Crystal & Symmetry & System & Method & Remark & Result \\
\hline
Ni7P8Pd & P-1, No. 2 & - & ML-r²SCAN & - & Poisson's ratio ν 0.294 \\
KHoS2 (10-14) with a platinum diphosphide (100) overlayer & - & - & ML-r2SCAN+rVV10 with HSE06 band edges & 4f levels left out & conduction band step from the substrate to the film -0.32 eV \\
Cr2MoPt6V11 & P4/mmm, No. 123 & - & ML-r²SCAN & - & lowest free-carrier plasma energy 2.13 eV \\
La15NdO24 & C2, No. 5 & - & ML-r2SCAN and HSE06 & - & max. longitudinal piezo coefficient e 0.08 C m⁻² \\
C13H10ReO5 & P-1, No. 2 & - & ML-r2SCAN+rVV10 shifted to the HSE06 gap & - & direct optical absorption onset E_onset at 1 μm⁻¹ 3.34 eV \\
Al2Fe4Y3 & P-1, No. 2 & - & ML-r²SCAN & - & ε″ (interband, 1.5 eV) 25.5 \\
Sc2CrAl2 & P4/mbm & - & ML-r²SCAN & - & max. atomic moment 3.32 μB \\
FrLiS2Zn & I-4m2, No. 119 & (100) facet & ML-r2SCAN+rVV10 & - & predicted surface electronic gap 2.49 eV \\
Pd3Ga2 & P4/mbm & neutral Pd vacancy, Pd-rich & ML-r²SCAN & - & unrelaxed defect formation energy 1.53 eV \\
InMg2Sc3 & P4/mmm, No. 123 & - & ML-r²SCAN & - & ε″ (interband, 5 eV) 8.07 \\
B2Nb3O12Rb3 & P31m, No. 157 & - & ML-r²SCAN & - & vibrational free energy F_vib at T = 200 K 61.3 meV atom⁻¹ \\
AtNSr2 & R-3m, No. 166 & - & ML-r2SCAN+rVV10 & - & hole effective mass mh* in the (001) plane 6.6 m0 \\